ML-r2SCAN and r2SCAN+rVV10 predicts that Pd(MoO₄)₂ in C2/m has a static dielectric constant ε0 of 11.3.
ML-r²SCAN predicts that BaOs(PO₄)₂ in C2/m has a static dielectric constant ε0 of 10.7.